Surrogate-model predictions

ML-r2SCAN+rVV10 gives a hexagonal SrPd5(10-10)/olivine-type BeAl2O4(100) stack (remark: this method failed a lab check: work of separation) a separation work of 2.2 J/m².
ML-r2SCAN+rVV10 predicts that I41/a CaZnF4(001) on F-43m BN(100) has a separation work of 2.7 J/m².
ML-r2SCAN+rVV10 gives a rhombohedral Ti8C5(01-12)/cubic TiNiSn(110) stack (remark: this method failed a lab check: work of separation) a separation work of 3.4 J/m².
ML-r2SCAN+rVV10 predicts that a tetragonal ZrH2(112)/orthorhombic LaRh(010) stack has a separation work of 1.9 J/m².
ML-r2SCAN+rVV10 predicts that a Cu3Au-type NbIr3(110)/rhombohedral AgInO2(01-12) stack (remark: this method failed a lab check: work of separation) has a separation work of 2.1 J/m².
ML-r2SCAN+rVV10 gives Cu(001)/VB(111) (remark: this method has passed no lab check, and failed one on pairs that react) an ideal work of separation (W_sep) of 3.8 J/m².
ML-r2SCAN+rVV10 predicts that W(110)/polar orthorhombic hafnia-structured HfO2(100) (remark: this method failed a lab check: a work of adhesion's change between two substrates) has an ideal work of separation (W_sep) of 2.2 J/m².
ML-r2SCAN+rVV10 gives Fm-3m InTe(110) on P-3m1 MgI2(01-11) (remark: this method failed a lab check: work of separation) a separation work of 0.2 J/m².
ML-r2SCAN+rVV10 gives an inverse perovskite Ti3AlN(111)/cubic TbHg(110) stack a separation work of 2.9 J/m².
ML-r2SCAN+rVV10 predicts that an orthorhombic Sb2S3(101)/tetragonal Ga2Te5(101) stack has a separation work of 0.3 J/m².
ML-r2SCAN+rVV10 gives an A15 W(110)/body-centered cubic Ta(110) stack a separation work of 5.2 J/m².
ML-r2SCAN+rVV10 predicts that a face-centered cubic Ac(111)/cubic VN(100) stack has a separation work of 1.9 J/m².
ML-r2SCAN+rVV10 gives a cubic TaC(100)/tetragonal Ni3P(100) stack a separation work of 2.9 J/m².
ML-r2SCAN+rVV10 predicts that a monoclinic GaTe(20-1)/rhombohedral CaSnF6(01-12) stack has a separation work of 0.2 J/m².
ML-r2SCAN+rVV10 gives a hexagonal Re(10-10)/rhombohedral Pt3Te4(0001) stack a separation work of 2.1 J/m².
ML-r2SCAN+rVV10 gives a cubic TiRu(111)/hexagonal MoN(11-20) stack a separation work of 4 J/m².
ML-r2SCAN+rVV10 predicts that a cubic TmAu(100)/body-centered cubic Ta(100) stack has a separation work of 3.5 J/m².
ML-r2SCAN+rVV10 predicts that Fm-3m ThN(111) on P63/mmc Ta2AlC(0001) has a separation work of 4 J/m².
ML-r2SCAN+rVV10 predicts that Cu3Au(111) on Sc-ended ScB2(11−21) (aluminium diboride structure) (remark: this method has passed no lab check, and failed one on pairs that react) has an ideal work of separation (W_sep) of 2.4 J/m².
ML-r2SCAN+rVV10 predicts that a cubic RbI(100)/rhombohedral LaAlO3(01-12) stack has a separation work of 0.8 J/m².
ML-r2SCAN+rVV10 predicts that Pt(001)/LiGaO2(100) (remark: this method failed a lab check: a work of adhesion's change between two substrates) has an ideal work of separation (W_sep) of 2 J/m².
ML-r2SCAN+rVV10 predicts that C2/c NdB3O6(10-1) on P42/nmc HfO2(001) has a separation work of 1.4 J/m².
ML-r2SCAN+rVV10 gives a MAX-phase Ti2GaN(10-10)/face-centered cubic Al(100) stack a separation work of 1.7 J/m².
ML-r2SCAN+rVV10 predicts that a monoclinic TaSb2(001)/monoclinic ZnSiO3(100) stack (remark: this method failed a lab check: work of separation) has a separation work of 2 J/m².
ML-r2SCAN+rVV10 predicts that P21/m Nb2Se3(10-1) on Pm-3m LaPd3(110) has a separation work of 1.5 J/m².
ML-r2SCAN+rVV10 gives a monoclinic NbTe2(20-1)/hexagonal AuSn(0001) stack a separation work of 0.9 J/m².
ML-r2SCAN+rVV10 predicts that a cubic NdSe(100)/orthorhombic ThS2(100) stack (remark: this method failed a lab check: work of separation) has a separation work of 1.2 J/m².
ML-r2SCAN+rVV10 gives Au(001)/Li3PO4(110) (remark: this method failed a lab check: a work of adhesion's change between two substrates) an ideal work of separation (W_sep) of 0.5 J/m².
ML-r2SCAN+rVV10 gives Fm-3m NbC(100) on Fm-3m NdSe(100) a separation work of 1.3 J/m².
ML-r2SCAN+rVV10 gives Pnma Ni2Ge(100) on Cmmm Nb5B6(010) a separation work of 4.1 J/m².
ML-r2SCAN+rVV10 gives P-3m1 HfTe2(0001) on I-42d AgInS2(110) (remark: this method failed a lab check: work of separation) a separation work of 0.2 J/m².
ML-r2SCAN+rVV10 predicts that a hexagonal NbSi2(10-10)/CsCl-type YbPd(110) stack has a separation work of 2.8 J/m².